Task: estimate the ML-r2SCAN meta-GGA result for Cr2O4F in #85 (remark: without LO-TO splitting).
Answer: highest-frequency Γ mode without LO–TO splitting 984 cm-1

Q: What does ML-r2SCAN meta-GGA give for Cd2SeS in R3m (remark: without LO-TO splitting)?
A: The highest-frequency Γ mode without LO–TO splitting is 265 cm-1.

Q: What does ML-r2SCAN+U give for V2O2Cu3 in #2 (remark: without LO-TO splitting)?
A: The highest-frequency Γ mode without LO–TO splitting is 556 cm-1.

Q: What does ML-r2SCAN meta-GGA give for ZrAu4Ge2 in #136 (remark: without LO-TO splitting)?
A: The highest-frequency Γ mode without LO–TO splitting is 221 cm-1.